Q: What does ML-DFT (r2SCAN) give for rhombohedral Bi₆SeO₁₂ [R3̄, no. 148]?
A: The m_pol (holes) is 3.07 m_0.

Task: estimate the ML-r²SCAN+rVV10 and r²SCAN result for monoclinic AuMgTe [P2₁/c, no. 14].
Answer: m_pol (holes) 0.358 m_0